Compound & Symmetry & Method & Average acoustic velocity [km/s] \\
\hline
Co$_2$La$_{15}$Sr$_2$Zn$_2$ & P-6m2 & ML-r²SCAN & 1.58 \\
CuInS$_5$Zn$_3$ & P1 & ML-r²SCAN & 3.03 \\
SrCa2N & R-3m & ML-r²SCAN & 2.47 \\
LaAu4Ge2 & Cmmm & ML-r²SCAN & 1.63 \\